Properties predicted by machine learning for materials that may not exist (not simulated directly):

ML-r²SCAN gives La31Pb in Pm-3m (remark: without LO-TO splitting) a highest optical phonon frequency at Γ of 124 cm⁻¹.

an ML model of the study of a defect (r2SCAN+rVV10, against HSE06's band edges) predicts that interstitial H in CdIn4As4Se in R3m (remark: further charges may be stable) has a defect formation enthalpy at mid-gap EF under the growth conditions most favourable to the defect of 1.23 eV.